# Learned estimates of DFT results for possibly hypothetical materials

amorphous Ge19Ga17Ba29Si35 by ML-r2SCAN+rVV10 (remark: a learned potential made the glass) => E_form -0.36 eV/atom